Estimated by a model fitted to DFT

ML-predicted HSE06 run on zinc-blende SiGe (space group F-43m), single W atom replacing Ge directly beside the Ga-on-Si substitution, an ordered alloy (remark: shallow levels aren't counted) finished: (+1/0) level measured from the valence band maximum = 0.84 eV
ML-predicted HSE06 run on silicon, nearest-neighbor pair of a Na_i interstitial and a K_i interstitial finished: binding energy of the complex formed via K_i(+1) + Na_i(+1) → K_i–Na_i(+2) = -0.27 eV
ML-predicted HSE06 run on monoclinic HfO2, V_Hf-Cu_i complex finished: complex binding energy, v_Hf(-3) + Cu_i(+2) → v_Hf–Cu_i(-1) = 4.41 eV
surrogate HSE06 run on 4H-SiC (space group P63mc), Bi on C's site next to interstitial Cu (remark: shallow levels aren't counted) finished: transition level above valence band (+2/0) = 2.02 eV